Machine-learning estimates, not calculations

When Cmce CoGe2(111) on I4/mmm Mn3Ga(001) is calculated with ML-estimated r2SCAN+rVV10, the work per unit area to separate the interface into two free surfaces is 3.4 J/m².

We ran ML-estimated r2SCAN+rVV10 on I41/amd Mo2N(001) deposited on I4/mmm SrGa4(103) and found that its work per unit area to separate the interface into two free surfaces is 2.4 J/m².

When P4/mmm NbRu(101) on P42/mnm TiO2(100) is calculated with ML-estimated r2SCAN+rVV10 (remark: this method failed a lab check: work of separation), the work per unit area to separate the interface into two free surfaces is 2.8 J/m².

We ran ML-estimated r2SCAN+rVV10 on Pm-3m HoMg(100) deposited on Cmc21 Gd3GaO6(110) (remark: this method failed a lab check: work of separation) and found that its work per unit area to separate the interface into two free surfaces is 2 J/m².

When the tetragonal zirconia-type ZrO2(101)–Ba(110) interface is calculated with ML-estimated r2SCAN+rVV10 (remark: this method failed a lab check: a work of adhesion's change between two substrates), the reversible work per unit area to separate the interface into two free surfaces is 1 J/m².

When R-3c ScBO3(10-11) deposited on R-3 ZnSnF6(01-12) is calculated with ML-estimated r2SCAN+rVV10, the work per unit area to separate the interface into two free surfaces is 0.7 J/m².

We ran ML-estimated r2SCAN+rVV10 on R32 Ni3Se2(10-11) deposited on P63/mmc Zr2InN(0001) and found that its work per unit area to separate the interface into two free surfaces is 3.5 J/m².

We ran ML-estimated r2SCAN+rVV10 on Fd-3m LiGa(110) deposited on P63/mmc NiAs(10-11) and found that its work per unit area to separate the interface into two free surfaces is 1.9 J/m².

When F-43m BN(111)A deposited on Fm-3m Mg2Si(111) is calculated with ML-estimated r2SCAN+rVV10, the work per unit area to separate the interface into two free surfaces is 1.6 J/m².

When Fm-3m Be2C(111) deposited on Immm Na2PtO2(011) is calculated with ML-estimated r2SCAN+rVV10, the work per unit area to separate the interface into two free surfaces is 0.8 J/m².

When P-3m1 Ni2In3(0001) deposited on P-3m1 BaMg2As2(0001) is calculated with ML-estimated r2SCAN+rVV10 (remark: this method failed a lab check: work of separation), the work per unit area to separate the interface into two free surfaces is 1.7 J/m².

We ran ML-estimated r2SCAN+rVV10 on Pnma GdAlO3(100) deposited on P2/c InTaO4(110) and found that its work per unit area to separate the interface into two free surfaces is 2.1 J/m².

We ran ML-estimated r2SCAN+rVV10 on P-62m Pt2Ge(10-11) deposited on Fm-3m Ag(111) and found that its work per unit area to separate the interface into two free surfaces is 2.3 J/m².

We ran ML-estimated r2SCAN+rVV10 on P63/mmc Hf(0001) deposited on Fm-3m Pt(100) and found that its work per unit area to separate the interface into two free surfaces is 6.9 J/m².

We ran ML-estimated r2SCAN+rVV10 on R-3m TlSbTe2(0001) deposited on R-3c NdAlO3(10-14) and found that its work per unit area to separate the interface into two free surfaces is 0.3 J/m².

When I4/m Ba2CaWO6(001) deposited on I41/amd Mg2NF(001) is calculated with ML-estimated r2SCAN+rVV10, the work per unit area to separate the interface into two free surfaces is 2.2 J/m².